Approximate values from a learned model for known or invented materials.

When SrRh4Ge6 (I-42m) is calculated with ML-DFT-r2SCAN, the bulk modulus is 134 GPa.
We ran ML-r2SCAN with HSE06's shift on glassy lutetium aluminum silicon oxide (Al/(Lu+Al+Si) = 0.29, Si/(Lu+Al+Si) = 0.08) (remark: a learned potential made the glass; this method failed a lab check) and found that its predicted Tauc gap is 5.4 eV.
We ran ML-r2SCAN, quasi-harmonic to first order on Ti2Cu5Be2Al3 (Cmmm) and found that its mean linear thermal expansion at 300 K by r2SCAN is 12 10⁻⁶/K.
We ran ML-DFT-r2SCAN on Pr3InFe7Sn9 (P-3m1) and found that its phonon-limited resistivity at 300 K is 84 μΩ cm.
When glassy indium hafnium zinc tin oxide (Hf/(In+Hf+Zn+Sn) = 0.26, Zn/(In+Hf+Zn+Sn) = 0.26, Sn/(In+Hf+Zn+Sn) = 0.05) is calculated with ML-DFT-r2SCAN (remark: a learned potential made the glass), the static dielectric constant is 17.
When CuBiGa4Se8 (C2) is calculated with ML-DFT-r2SCAN, the electronic permittivity is 9.
When BaCeN2 (P6_3/mmc) is calculated with ML-DFT-r2SCAN, the bulk modulus is 110 GPa.
We ran ML-r2SCAN with HSE06 band edges on InAlAs2(001) contacted by MgB2 (remark: this method failed a lab check) and found that its electron barrier is 0.3 eV.
When the interface of SiGe (Ge fraction 0.96875) with Si0.5Ge0.4375Sn0.0625, coherently strained to (001)-oriented Si is calculated with ML-HSE06+SOC (remark: this method failed a lab check), the electron barrier from the first layer into the second is -0.2 eV.
We ran ML-r2SCAN+rVV10 on monolayer SnSe2 contacted by Fe(110) and found that its unrelaxed work of separation is 5.1 J/m².
When Sr3BiP (Pm-3m) is calculated with ML-r2SCAN+rVV10, the hole mass is 0.32 m_e.
When Nb4B8Ir3Rh (Pnma) is calculated with ML-DFT-r2SCAN, the formation energy is -0.6 eV per atom.
When Ni on Ti's site in Ca2ZrTiSi2O10 (P-1) is calculated with ML-r2SCAN with HSE06 band edges (remark: further charges may be stable), the transition level above valence band (+1/0) is 1.1 eV.
We ran ML-r2SCAN with HSE06 band edges on TiGa3 on InGaAs2(001) (remark: this method failed a lab check) and found that its electron barrier is -0.1 eV.
When Cu2NiIn (C2/m) is calculated with ML-DFT-r2SCAN, the plasma frequency is 6.8 eV.
When fcc Cu(111)/cubic CaS(100), coincidence cell 2 is calculated with ML-r2SCAN+rVV10 with HSE06 band edges (remark: this method failed a lab check), the electron barrier is 0.9 eV.
We ran ML-DFT-HSE06 on CaAsSe2F (P4/nmm) and found that its predicted band gap is 0.2 eV.
When Ni9Ge (Cmmm) is calculated with ML-r2SCAN, quasi-harmonic to first order, the mean linear thermal expansion at 300 K by r2SCAN is 12 10⁻⁶/K.
When ScGa3H (Pm-3m) is calculated with ML-DFT-r2SCAN, the plasma frequency is 6.6 eV.
When monolayer HfSe2 contacted by Cd(0001) is calculated with ML-r2SCAN+rVV10, the unrelaxed work of separation is 0.5 J/m².
We ran ML-DFT-r2SCAN on a TaCuGa(101) slab (Cmcm) and found that its work function is 4.5 eV.
When the O impurity in W at T = 550 K is calculated with ML-DFT-r2SCAN, the free energy of segregation to grain boundaries is -3.2 eV.
When Cs3PdPb5 (P4_132) is calculated with ML-DFT-r2SCAN, the predicted band gap is 0.2 eV.
We ran ML-r2SCAN+D3 on glassy S-Ga-Ge (17 at.% Ga and 11 at.% Ge, balance S) (remark: a learned potential made the glass) and found that its predicted gap without tail states is 1.9 eV.
We ran ML-DFT-r2SCAN on the (2-1-16) surface of Be2Si5N8 (R-3) and found that its ionization energy is 5.6 eV.
We ran ML-DFT-r2SCAN on Ra4Sr2Lu3Bi3O18 (Cm) (remark: without LO-TO splitting) and found that its highest zone-center phonon is 688 cm⁻¹.
We ran ML-r2SCAN with HSE06's shift on glassy Te-Sb-Al (17 at.% Sb and 3 at.% Al, balance Te) (remark: a learned potential made the glass; this method failed a lab check) and found that its predicted Tauc gap is 0.5 eV.
When oxygen on the fluorine site (O_F) in K5Y2Ge4O13F (P2_1/m) is calculated with ML-r2SCAN with HSE06 band edges (remark: further charges may be stable), the transition level above valence band (0/-1) is 1.9 eV.
When CsKI2 (P4/mmm) is calculated with ML-r2SCAN+rVV10, the formation energy is -1.7 eV per atom.
We ran ML-r2SCAN with HSE06 band edges on 4H-SiC(0001) contacted by α-FeSi2 (remark: this method failed a lab check) and found that its electron barrier is 1.1 eV.
We ran ML-r2SCAN+rVV10 on BAsH6 (Pmn2_1) and found that its formation energy is -0.1 eV per atom.
We ran ML-DFT-r2SCAN on SrReIrB2 (I-4m2) and found that its formation energy is -0.4 eV per atom.